Estimated by a model fitted to DFT

Crystal & Space group & Case & Functional & Remark & Result \\
\hline
β-Si3N4 & - & complex of one Zn atom in place of a host Si atom and the K interstitial at nearest-neighbour separation & ML-estimated HSE06 & - & binding energy (positive if they attract) (Zn_Si(-2) + K_i(+1) → Zn_Si–K_i(-1)) 1.64 eV \\
wurtzite GaN & P63mc & nearest-neighbor pair of a F interstitial and substitutional C on the N sublattice & ML-HSE06 & - & binding energy (positive if they attract) (C_N(0) + F_i(-1) → C_N–F_i(-1)) 0.63 eV \\
HfO2 & Pca21 & nearest-neighbour pair of the Cu-on-Hf substitution and Cu occupying one Hf site & ML-HSE06 & - & binding energy of the -1 complex 1.36 eV \\
periclase (MgO) & - & interstitial Cu atom as a nearest neighbour of the C-on-O substitution & ML-estimated HSE06 & shallow levels aren't counted & position of the +5/+4 level above the VBM 0.92 eV \\
diamond-cubic Ge & Fd-3m & vacant Ge site paired with interstitial Cr & ML-HSE06 & - & fixed-charge binding energy for v_Ge(-1) + Cr_i(+1) → v_Ge–Cr_i(0) 2.36 eV \\
bixbyite In2O3 & Ia-3 & F_i defect adjacent to the Ga_O substitutional defect & ML-HSE06 & shallow levels aren't counted & energy of the +3/+2 transition above the valence band top 1.06 eV \\
sapphire (Al2O3) & - & W_Al-V_Al pair & ML-predicted HSE06 & - & binding energy (positive if they attract) (W_Al(+3) + v_Al(-2) → W_Al–v_Al(+1)) 3.26 eV \\
β-Ga2O3 & - & Na on the Ga sublattice next to an extra Co atom between lattice sites & ML-predicted HSE06 & shallow levels aren't counted & 0/-1 ionization level above the VBM 3.39 eV \\
wurtzite AlN & - & N interstitial beside an In atom occupying an Al site & ML-HSE06 & - & binding energy associated with In_Al(0) + N_i(+3) → In_Al–N_i(+3) -0.05 eV \\
cubic CeO2 & - & P_Ce substitution paired with Zr in place of one Ce atom & estimated HSE06 & shallow levels aren't counted & charge transition level (+1/-1) below the conduction band minimum 0.47 eV \\
WS2 & P63/mmc & P migration by the interstitial mechanism, bulk 2H, charge -1 & ML-estimated HSE06 & - & long-range migration barrier 1.09 eV \\
zinc-blende InP & F-43m & 1NN complex of Mo at a site normally held by In with the Be-on-In substitution & ML-predicted HSE06 & shallow levels aren't counted & ε(+2/+1) − E_V 0.45 eV \\